Estimated by a model fitted to DFT

At the estimated r²SCAN+rVV10 level, WSi2(001) on LaMg2(111) shows a work of interfacial separation of 3.16 J/m². At the estimated r²SCAN+rVV10 level, Pnma Ru2Si(100) on P63/mmc Mg(0001) shows a work of interfacial separation of 3.33 J/m². According to estimated r²SCAN+rVV10, I4/mmm VNi3(101) on P-3m1 La2O2S(0001) (remark: this method failed a lab check: work of separation) has a work of interfacial separation of 2.14 J/m². At the estimated r²SCAN+rVV10 level, P6222 NbGe2(10-10) on Pnma MoGe2(001) shows a work of interfacial separation of 3.07 J/m². According to estimated r²SCAN+rVV10, NbAs2(20-1) on Re(0001) has a work of interfacial separation of 3.26 J/m². At the estimated r²SCAN+rVV10 level, P6/mmm MgB2(10-11) on P213 RuSi(100) (remark: this method failed a lab check: work of separation) shows a work of interfacial separation of 2.98 J/m². According to estimated r²SCAN+rVV10, Fm-3m TbAs(100) on P42/mnm RuO2(110) has a work of interfacial separation of 2.35 J/m². At the estimated r²SCAN+rVV10 level, the Na(110)/Sb2O3(100) interface (remark: this method failed a lab check: a work of adhesion's change between two substrates) shows a work of separation (WoS) of 0.42 J/m². According to estimated r²SCAN+rVV10, V3Sn(111) on Ti2Se(110) has a work of interfacial separation of 3.95 J/m². At the estimated r²SCAN+rVV10 level, Rh(110) on HfGeTe4(010) (remark: this method failed a lab check: work of separation) shows a work of interfacial separation of 2.21 J/m². According to estimated r²SCAN+rVV10, Pt2Si(100) on ZrW2(100) has a work of interfacial separation of 4.62 J/m². At the estimated r²SCAN+rVV10 level, AlSb(111)B on LiNbO2(0001) shows a work of interfacial separation of 0.97 J/m². According to estimated r²SCAN+rVV10, Zr(10-10) on ZrPtGe(101) has a work of interfacial separation of 3.91 J/m². At the estimated r²SCAN+rVV10 level, MoN(10-10) on SrO(100) (remark: this method failed a lab check: work of separation) shows a work of interfacial separation of 0.83 J/m². At the estimated r²SCAN+rVV10 level, PtIn2(111) on Ni3S2(21-31) shows a work of interfacial separation of 1.06 J/m². According to estimated r²SCAN+rVV10, YAg(110) on LaCd(100) has a work of interfacial separation of 1.74 J/m². At the estimated r²SCAN+rVV10 level, NiSb(10-10) on WB2(0001) shows a work of interfacial separation of 2.99 J/m². According to estimated r²SCAN+rVV10, Pm-3m AuZn(110) on F-43m ZnSe(100) (remark: this method failed a lab check: work of separation) has a work of interfacial separation of 1.01 J/m². According to estimated r²SCAN+rVV10, Ho(10-10) on Pt2Si(100) has a work of interfacial separation of 3.98 J/m². At the estimated r²SCAN+rVV10 level, BaMoO3(100) on TbMg(100) shows a work of interfacial separation of 3.13 J/m². At the estimated r²SCAN+rVV10 level, SiC(110) (F-43m) on CaI2(0001) shows a work of interfacial separation of 0.24 J/m². At the estimated r²SCAN+rVV10 level, the Ba(110)/Y2Si2O7(110) interface (remark: this method failed a lab check: a work of adhesion's change between two substrates) shows a work of separation (WoS) of 0.81 J/m². According to estimated r²SCAN+rVV10, Pm-3m HoTl(100) on Pca21 PtGeSe(010) (remark: this method failed a lab check: work of separation) has a work of interfacial separation of 2.75 J/m². According to estimated r²SCAN+rVV10, P4/nmm TmOI(001) on Cmce BaSiN2(010) has a work of interfacial separation of 0.42 J/m². At the estimated r²SCAN+rVV10 level, P-31m Ta2N(0001) on Pbcn W2C(010) shows a work of interfacial separation of 5.96 J/m². At the estimated r²SCAN+rVV10 level, NbRu(110) on Sb2Te(0001) shows a work of interfacial separation of 2.08 J/m². According to estimated r²SCAN+rVV10, RbTbSe2(10-14) on LiC(101) has a work of interfacial separation of 0.36 J/m². According to estimated r²SCAN+rVV10, TiGe2(010) on Sb2Te(0001) has a work of interfacial separation of 0.75 J/m². At the estimated r²SCAN+rVV10 level, CoSi(111) on Na3Sb(0001) (remark: this method failed a lab check: work of separation) shows a work of interfacial separation of 1.23 J/m². At the estimated r²SCAN+rVV10 level, Fm-3m Cs2SnCl6(100) on Fm-3m SrCl2(110) shows a work of interfacial separation of 0.19 J/m². At the estimated r²SCAN+rVV10 level, Pd13Te3(111) on hexagonal Co(0001) shows a work of interfacial separation of 2.89 J/m². At the estimated r²SCAN+rVV10 level, Fd-3m YIr2(100) on P63/mmc Os(10-11) shows a work of interfacial separation of 4.89 J/m².